Estimates for ideal, clean interfaces

Q: What does ML-estimated r2SCAN+rVV10 give for Ti₃B₄(001) [Immm]/CsPbBr₃(010) [Pnma] (remark: this method failed a lab check: work of separation)?
A: The work of separation is 1.31 J/m2.

Q: What does ML-estimated r2SCAN+rVV10 give for LiZn(111) [Fd3̄m]/Cd₂GeAs₄(100) [Pnma] (remark: this method failed a lab check: work of separation)?
A: The work of separation is 1.22 J/m2.

Task: estimate the ML-estimated r2SCAN+rVV10 result for Ni₅Ge₃(110) [C2]/Fe(110) [Im3̄m].
Answer: work of separation 3.54 J/m2

Task: estimate the ML-estimated r2SCAN+rVV10 result for Fm-3m La(110) on Im-3m Li(110).
Answer: work of separation 1.15 J/m2

Q: What does ML-estimated r2SCAN+rVV10 give for Pm-3m LaPd3(100) on Fm-3m Cu(110)?
A: The work of separation is 3.46 J/m2.

Q: What does ML-estimated r2SCAN+rVV10 give for TiO₂(110) (rutile type) with a Ti(0001) overlayer (remark: this method failed a lab check: a work of adhesion's change between two substrates)?
A: The work of separation is 3.76 J/m2.

Task: estimate the ML-estimated r2SCAN+rVV10 result for Fm-3m TiC(100) on Pnma Ir3Si4(100).
Answer: work of separation 3.16 J/m2

Task: estimate the ML-estimated r2SCAN+rVV10 result for Sb₂Te(0001) [P3̄m1]/CoGe₂(201) [Cmce].
Answer: work of separation 0.97 J/m2

Q: What does ML-estimated r2SCAN+rVV10 give for MgF₂(100) [P4₂/mnm]/RbLaSe₂(101̄4) [R3̄m]?
A: The work of separation is 0.6 J/m2.

Q: What does ML-estimated r2SCAN+rVV10 give for I41/a BaMoO4(001) on C2/c NdB3O6(10-1)?
A: The work of separation is 0.86 J/m2.

Task: estimate the ML-estimated r2SCAN+rVV10 result for Ga₂O₃(100) [C2/m]/CaUO₄(011̄2) [R3̄m].
Answer: work of separation 0.8 J/m2

Task: estimate the ML-estimated r2SCAN+rVV10 result for TiAl(110) [P4/mmm]/PdSb₂(100) [Pa3̄].
Answer: work of separation 2.08 J/m2

Task: estimate the ML-estimated r2SCAN+rVV10 result for VTc(100) [Pm3̄m]/PbF₄(001) [I4/mmm] (remark: this method failed a lab check: work of separation).
Answer: work of separation 6.97 J/m2

Task: estimate the ML-estimated r2SCAN+rVV10 result for CoSi(100) [P2₁3]/CsAu(110) [Pm3̄m] (remark: this method failed a lab check: work of separation).
Answer: work of separation 1.06 J/m2

Task: estimate the ML-estimated r2SCAN+rVV10 result for Pm-3m ScAl3(100) on P63/mmc InSe(0001) (remark: this method failed a lab check: work of separation).
Answer: work of separation 0.67 J/m2

Q: What does ML-estimated r2SCAN+rVV10 give for GaAs(111)B [F4̄3m]/InP(111)B [F4̄3m]?
A: The work of separation is 1.62 J/m2.

Task: estimate the ML-estimated r2SCAN+rVV10 result for MgO₂H₂(0001) [P3̄m1]/LiBr(100) [Fm3̄m].
Answer: work of separation 0.26 J/m2

Task: estimate the ML-estimated r2SCAN+rVV10 result for Y(0001) on C(111) (diamond structure) (remark: this method failed its lab check).
Answer: work of separation 2.31 J/m2

Task: estimate the ML-estimated r2SCAN+rVV10 result for Be(0001) [P6₃/mmc]/Mo₃Ge(111) [Pm3̄n].
Answer: work of separation 3.94 J/m2

Q: What does ML-estimated r2SCAN+rVV10 give for Pm-3m YAg(111) on Cmcm TaB(111)?
A: The work of separation is 2.98 J/m2.

Task: estimate the ML-estimated r2SCAN+rVV10 result for CuInSe₂(110) [I4̄2d]/LaOF(100) [P4/nmm].
Answer: work of separation 1.11 J/m2

Task: estimate the ML-estimated r2SCAN+rVV10 result for V₃B₄(001) [Immm]/YCuO₂(112̄0) [P6₃/mmc] (remark: this method failed a lab check: work of separation).
Answer: work of separation 2.44 J/m2

Q: What does ML-estimated r2SCAN+rVV10 give for CaZnF₄(112) [I4₁/a]/SbI₃(0001) [R3̄]?
A: The work of separation is 0.26 J/m2.

Task: estimate the ML-estimated r2SCAN+rVV10 result for C(100) [Fd3̄m]/Sr₂SnS₄(100) [Ama2].
Answer: work of separation 0.74 J/m2

Q: What does ML-estimated r2SCAN+rVV10 give for Zr₅Ge₃(0001) [P6₃/mcm]/Ba₂PCl(0001) [R3̄m] (remark: this method failed a lab check: work of separation)?
A: The work of separation is 0.97 J/m2.

Task: estimate the ML-estimated r2SCAN+rVV10 result for TmIn₃(100) [Pm3̄m]/MgPd(110) [Pm3̄m].
Answer: work of separation 2.12 J/m2

Q: What does ML-estimated r2SCAN+rVV10 give for Hf₅Te₄(110) [I4/m]/TiO₂(100) [P4₂/mnm] (remark: this method failed a lab check: work of separation)?
A: The work of separation is 1.05 J/m2.

Q: What does ML-estimated r2SCAN+rVV10 give for ZnIn₂Te₄(001) [I4̄]/PbSe(100) [Fm3̄m]?
A: The work of separation is 0.64 J/m2.

Task: estimate the ML-estimated r2SCAN+rVV10 result for Fd-3m YIr2(110) on I4/mmm TiGa3(112).
Answer: work of separation 3.78 J/m2

Q: What does ML-estimated r2SCAN+rVV10 give for SiC(112̄0) (4H type) with a NiAl(110) overlayer (remark: this method failed its lab check)?
A: The work of separation is 2.38 J/m2.

Task: estimate the ML-estimated r2SCAN+rVV10 result for Fe(110) [Im3̄m]/RbTmS₂(101̄4) [R3̄m] (remark: this method failed a lab check: work of separation).
Answer: work of separation 1.64 J/m2

Q: What does ML-estimated r2SCAN+rVV10 give for P6/mmm NdGa2(10-11) on Fm-3m Al(100)?
A: The work of separation is 2 J/m2.